| Compound | Symmetry | System | Method | Remark | Result |
|---|---|---|---|---|---|
| amorphous Hf69Y21Pt10 oxide | - | - | ML-r2SCAN+rVV10 | a learned potential made the glass | density 8.59 g/cm³ |
| interface of GaAs with In0.375Al0.0625Ga0.5625P, pseudomorphic on Ge(110) | - | - | ML-HSE06+SOC | this method failed a lab check | conduction-band edge of In0.375Al0.0625Ga0.5625P above that of GaAs 0.25 eV |
| R-3 ZnPdF6(01-12) on F-43m AlAs(110) | - | - | ML-r2SCAN+rVV10 with HSE06 band edges | - | valence-band edge of ZnPdF6 above that of AlAs -2.72 eV |
| Ba3Nb3Mo4B20 | R-3m | - | ML-r2SCAN, quasi-harmonic to first order | - | r²SCAN orientation-averaged coefficient of linear thermal expansion at 300 K 6.0 10⁻⁶/K |
| Al2O3–crystalline Ni3Tc interface | - | - | ML-r2SCAN | a learned potential made the glass | unrelaxed interfacial separation energy per unit area 1.58 J m-2 |
| HfW2 contact on 4H-SiC(000-1) | - | - | ML-r2SCAN with HSE06 band edges | this method failed a lab check | n-type barrier height 1.53 eV |
| Im-3m W(110) on F-43m BeS(110) | - | - | ML-r2SCAN+rVV10 with HSE06 band edges | this method failed a lab check | n-type barrier height 1.22 eV |
| LiBa4BiTe3 | Pmmn | - | ML-r2SCAN+rVV10 | - | ΔE_f -1.73 eV atom⁻¹ |
| melt-quenched amorphous La0.66Si0.3Ti0.04OxNy (N/(N+O) = 0.09) | - | - | ML-HSE06 | a learned potential made the glass | estimated gap with tail states 4.49 eV |
| SrWO4(001) grown on Pd7Se4(110) | - | - | ML-r2SCAN+rVV10 | this method failed a lab check | interfacial work of separation 0.66 J m-2 |
| Sc2MgIr5B2 | P4/mbm | - | ML-r2SCAN | - | Drude plasma energy ħΩ_p 3.61 eV |
| amorphous SiO2/HfO2 with an oxide layer of 75% Te and 25% Gd | - | - | ML-r2SCAN | a learned potential made the glass; this method failed a lab check; the HfO2 is largely crystalline | threshold voltage shift -0.711 V |
| interface of In0.5625Al0.4375As0.8125Sb0.1875 with Al0.6875Ga0.3125As0.25Sb0.75, pseudomorphic on InP(001) | - | - | ML-HSE06+SOC | this method failed a lab check | valence-band edge of In0.5625Al0.4375As0.8125Sb0.1875 above that of Al0.6875Ga0.3125As0.25Sb0.75 -0.33 eV |
| Ti5Rh2In4 (010) | Pbam | - | ML-r2SCAN | - | electron work function 4.25 eV |
| Na4VO4(OH) | Pnma | - | ML-r2SCAN | - | low-frequency dielectric constant 7.3 |
| Nb | Im-3m | dilute Zr solute | ML-r2SCAN | - | heat of solution with respect to the pure elemental solute 0.41 eV |
| Si0.21875Ge0.78125/Si on Ge(110) | - | - | ML-HSE06+SOC | this method failed a lab check | conduction-band edge of Si above that of Si0.21875Ge0.78125 -0.44 eV |
| TaAg2Ni3 | P6/mmm | (11-21) surface | ML-r2SCAN | - | γ_surf 1.71 J m-2 |
| interface of AlP with In0.8125Ga0.1875As0.6875P0.3125, pseudomorphic on GaAs(110) | - | - | ML-HSE06+SOC | this method failed a lab check | valence-band edge of AlP above that of In0.8125Ga0.1875As0.6875P0.3125 -1.08 eV |
| Ti3Sn2W2O16 | Aea2 | - | ML-r2SCAN+rVV10 | - | modulus of elasticity in shear 82 GPa |
| melt-quenched amorphous Hf0.52Sn0.3Ga0.18O1.91 | - | - | ML-r2SCAN+rVV10 | a learned potential made the glass | per-atom formation energy -2.82 eV atom⁻¹ |
| TlFeO(CO3) | Pbcm | (102) face | an ML model of the study of adsorption in HSE06 (starting from r2SCAN's structures) | - | E_ads of OH (HSE06) 1.77 eV |
| monolayer SnSe2 on a Ca2N electrode | - | - | ML-r2SCAN+rVV10 | - | unrelaxed separation energy per unit area 2.68 J m-2 |
| ZnCr2TiO6 | R3 | - | ML-r2SCAN+U and HSE06 | - | low-frequency dielectric constant 17.4 |
| solid solution of iodine in rhodium at a temperature of 550 K | - | - | ML-r2SCAN | - | ΔG_seg at grain boundaries -1.33 eV |
| Zr4Pd2Sb (100) | Fd-3m | - | ML-RPBE | - | RPBE-calculated adsorption energy E_ads for CO -2.34 eV |
| melt-quenched amorphous Y0.54Ca0.28Si0.18O1.45 | - | - | an ML model of a learned potential | - | density 4.27 g/cm³ |
| ScCrV4O12 | P1 | - | ML-r2SCAN+U | - | hole eff. mass 7.7 m₀ |
| Ta7Ga3Bi4P | P-3 | - | ML-r2SCAN+rVV10 | - | bulk modulus 85 GPa |
| YNiBi2 | Cmcm | - | ML-r2SCAN+rVV10 | - | bulk modulus 74 GPa |
| 4H-SiC covered by Tb2Si2O7 | - | - | ML-r2SCAN with hybrid band edges | a learned potential made the glass; this method failed a lab check; 4f levels left out | conduction-band edge of Tb2Si2O7 above that of 4H-SiC 1.59 eV |
| Cmc21 Sr2Nb2O7(010) on I4/mmm Ba2ZnN2(001) | - | - | ML-r2SCAN+rVV10 with HSE06 band edges | - | valence-band edge of Sr2Nb2O7 above that of Ba2ZnN2 -3.79 eV |